In place of calculations or measurements, all entries below give a machine-learned model's estimate of what the named method would yield. Some random noise has been added.

As for HfB2 on Si (100) with an interstitial Sc atom at the interface (remark: an idealized interface), the best-site segregation energy (interface minus semiconductor interior) with estimated r²SCAN comes out at about -0.5 eV.
In this work, the relaxed separation work for the interface between Al3Sc (111) and VSi-terminated A15-structured V3Si (001) containing O at 0.65 monolayer coverage (remark: this method has passed no lab check, and failed one on pairs that react) at the estimated r²SCAN+rVV10 level is 1.4 J/m^2.
For the work of separation after relaxation for Bi (0001) on monoclinic tungsten trioxide-structured WO3 (001) with 9.2 atoms of S per square nanometre where the two meet (remark: this method failed a lab check: a work of adhesion's change between two substrates), the estimated r²SCAN+rVV10 value is 0.4 J/m^2.
Entry for a film of Cu (001) on VSi-terminated A15-structured V3Si (001) with 13.8 atoms of Al per square nanometre at the interface (remark: not checked against measurements): estimated r²SCAN relaxed work of separation = 2.6 J/m^2.
Going by estimated r²SCAN, the bulk-to-interface segregation energy for substitutional Te at the buried interface of Pt-covered Si (100) (remark: an idealized interface) should be -1.7 eV.
In the estimated r²SCAN description of the Ni (001)-on-rutile-structured RuO2 (110) interface carrying S at 0.15 monolayer coverage (remark: not checked against measurements), the relaxed interfacial work of separation is 1.2 J/m^2.
With the estimated HSE functional, the binding energy (energy cost of separating the pair) for neutral defects for S on Ge's site next to interstitial Pt in zinc-blende SiGe (F-43m, an ordered alloy) works out to 1.52 eV.
Estimated HSE | Ta at an interstitial site next to a Cl-for-O substitution in bixbyite In2O3 (Ia-3, #206) | binding energy (positive if they attract) (between neutral defects) | -1.5 eV
We report the estimated HSE binding energy E_b (neutral defects, positive = bound) for Sc on Ge's site next to interstitial Zn in zinc-blende SiGe (F-43m, an ordered alloy) as about 3.2 eV.
Question: For La on the Zn site complexed with Pt on the Zn site in cubic ZnTe, what is the binding energy (positive if they attract) (between neutral defects) in estimated HSE? Answer: about 1.54 eV.
For the pairing energy (> 0 is attractive) for neutral defects of the (Zr_{Ga}–Cl_{P}) defect complex in zinc-blende GaP, estimated HSE yields 0.3 eV.
We report the estimated HSE pairing energy (neutral pair from neutral constituents, positive means attraction) for the carbon vacancy adjacent to lithium at an interstitial site (V_{C}–Li_{i}) in 3C-carborundum as 1.7 eV.
The estimated r²SCAN best-site segregation energy for the Mo interstitial placed at the LaCu2 (relaxed from COD 1524225)-on-Si (111) interface (remark: an idealized interface) is -1.8 eV.
